crystal  functional  interface dipole [eV]
hexagonal CdS(112̄0)/hexagonal BeO(112̄0) interface  ML-r2SCAN+rVV10  0.24
F-43m AlSb(110) on P-3m1 Mg3Sb2(0001)  ML-r2SCAN+rVV10  1.20
tetragonal K₂PdCl₄(001)/triclinic HfZrO₄(001) [baddeleyite (001)] interface  ML-r2SCAN+rVV10  -1.58
cubic VN(100)/HfO₂(011) [Pbca] interface  ML-r2SCAN+rVV10  -0.01
Fm-3m SrO(100) on I41/amd ZrSiO4(100)  ML-r2SCAN+rVV10  -2.54
zircon-type CaCrO₄(101)/InSe(0001) [P6̄m2] interface  ML-r2SCAN+rVV10  -0.12
rhombohedral Sb₂Te₃(0001)/cubic Xe(111) interface  ML-r2SCAN+rVV10  0.14
orthorhombic HfGeTe₄(010)/tetragonal K₂HgO₂(001) interface  ML-r2SCAN+rVV10  1.34
hexagonal ScAl₃C₃(0001)/cubic GaAs(111)B interface  ML-r2SCAN+rVV10  -2.60
hexagonal WS₂(0001)/α-B₆O(011̄2) interface  ML-r2SCAN+rVV10  -0.09
hexagonal Ti₂AlC(0001)/cubic antiperovskite Ca₃PN(100) interface, coincidence cell 4  ML-r2SCAN+rVV10  2.66
cubic NaBr(100)/cubic PrN(100) interface  ML-r2SCAN+rVV10  0.03
I4/mcm TiSb2(101) on R-3c ScBO3(10-14)  ML-r2SCAN+rVV10  0.59
tetragonal Y₂BiO₂(101)/orthorhombic Si₂N₂O(010) interface  ML-r2SCAN+rVV10  -2.41
Fm-3m Al(100) on P42/mnm MgH2(110)  ML-r2SCAN+rVV10  0.62
tetragonal MnF₂(100)/ferroelectric orthorhombic ZrO₂(100) interface  ML-r2SCAN+rVV10  0.15